monoclinic Ra2Ni3F10 in C2/m, monoclinic by ML-r2SCAN+U → Debye characteristic temperature 321 K
trigonal MgI2(0001) with a monoclinic SrSiO3(10-1) overlayer by ML-r2SCAN+rVV10 → shortest nearest-neighbor distance across the interface 2.99 angstrom
monoclinic AuPb8Sn2 in C2/m, monoclinic by ML-r2SCAN → solar absorptance of an opaque sample 22.6 %
orthorhombic TmRuAl in Pnma, orthorhombic by ML-r2SCAN → reflectance trough wavelength 573 nm